Estimates, from a fitted model

For each compound: ML-estimated electrical resistivity [μΩ cm]; ML-estimated thermal conductivity k [W/(m K)]; ML-estimated Debye temperature [K]
AlNi2B2 29 33.5 590
Pt0.05Nb0.95 28 29.7 286
Co5SiB2 67 16.0 526
Hf5Si3 65 18.0 354
MgEr2 78 11.2 203
GdSiRh3 110 10.1 320
CuCo2Se4 (Fd-3m) 310 3.68 254
Rh2In2F 39 21.5 268
Ho3GaN 47 18.9 324
FeSb 260 5.6 315
Y(Co2As)2 190 4.06 372
TbCoGe2Sb4 100 7.9 252
tetragonal TlNi2Y2 (No. 139) 42 19.3 248
Bi9Fe2Sr 240 3.17 130
Nd4CaSi4 120 3.89 308
Ga4Zr3 74 13.2 359